A fitted model's guesses (not simulated directly)

ML-r2SCAN predicts that a (2 1 0)-oriented surface of CsCl-type YAl has a work function of 3.42 eV.